Please note that all values here are machine-learned estimates of the indicated method's results, not actual calculations or measurements. Some random noise has been added.

The surrogate HSE06 neutral binding energy (referenced to the two isolated neutral defects, positive if pairing is favoured) for the first-neighbour pair formed by an interstitial Mo atom and one O atom in place of a host N atom in BN (F-43m) is 2.4 eV.
For the first-neighbour pair formed by an extra H atom between lattice sites and H occupying one O site in Cu2O, the binding energy (drop in energy from two distant neutral defects to one neutral pair) expected from surrogate HSE06 is about 1.6 eV.
Surrogate HSE06 | an interstitial Pt atom and Cr at an interstitial site in adjacent positions in the AlN lattice | association energy (energy released on pairing, with all species neutral) | 2.6 eV
Note that the surrogate HSE06 binding energy (cost of moving the two defects far apart, all species neutral) for one W atom in place of a host Ti atom and an interstitial Au atom in adjacent positions in the TiO2 (P42/mnm) lattice is -0.1 eV.
Density functional theory with surrogate HSE06 puts the defect-pair binding energy (all species neutral, positive for attraction) for the nearest-neighbour pair of Sb occupying one Se site and the Al_i defect in ZnSe at 3.0 eV.
Checked the surrogate HSE06 pairing energy (isolated neutral defects minus neutral pair, positive if bound) for the Ta_W substitutional defect and Ti on the W sublattice on neighbouring sites in monolayer WS2 and got 0.78 eV.
The value we adopt for the surrogate HSE06 defect-pair binding energy (all species neutral, positive for attraction) of interstitial Nb directly beside the Bi-on-C substitution in SiC (F-43m) is about 0.2 eV.
Note on substitutional La on the Zn site immediately neighbouring one Ru atom in place of a host Zn atom in ZnSe (F-43m): neutral binding energy (referenced to the two isolated neutral defects, positive if pairing is favoured) with surrogate HSE06 is 0.82 eV.
The entry for one Se atom in place of a host O atom and a single Se atom replacing O side by side in In2O3 records the surrogate HSE06 defect-pair binding energy (all species neutral, positive for attraction) as -0.19 eV.
The surrogate HSE06 functional places the pair binding energy (energy of the isolated neutral defects minus that of the neutral pair) for the first-neighbour pair formed by interstitial Co and one C atom in place of a host O atom in monoclinic HfO2 at 4.94 eV.
For a single P atom replacing Zn immediately neighbouring Ca on the Zn sublattice in ZnS, surrogate HSE06 gives the defect-pair binding energy (all species neutral, positive for attraction) as 0.9 eV.
The surrogate HSE06 value of the neutral-pair binding energy (positive when the pair is more stable than its separate neutral parts) for one Na atom adsorbed on the sheet as a nearest neighbour of the Se monovacancy in monolayer WSe2 is about 1.7 eV.
We report the surrogate HSE06 pair binding energy (energy of the isolated neutral defects minus that of the neutral pair) for the Cl-on-Sb substitution in the first coordination shell of one Zn atom in an interstitial position in zinc-blende GaSb as 1.4 eV.
The entry for the N_O substitutional defect directly beside Se on the O sublattice in SnO2 (P42/mnm) records the surrogate HSE06 pair stabilization energy (energy saved by combining two neutral defects into a neutral complex) as 0.7 eV.
The table lists the surrogate HSE06 defect-pair binding energy for a single H atom replacing As next to Fe occupying one Al site in zinc-blende AlAs (remark: all defects neutral) as 0.9 eV.
When the nearest-neighbour pair of vanadium at an interstitial site and Sn on the Zr sublattice in ZrO2 is treated with surrogate HSE06, the binding energy (drop in energy from two distant neutral defects to one neutral pair) is 0.8 eV.
Q: What is the surrogate HSE06 neutral-state binding energy for a pair of adjacent defects in rock-salt MgO comprising the Al_Mg substitutional defect and B occupying one Mg site? A: 0.1 eV.
For C at a site normally held by O next to substitutional Hf on the Si site in zircon, ZrSiO4 (remark: all defects neutral), the surrogate HSE06 pair binding energy is 0.52 eV.
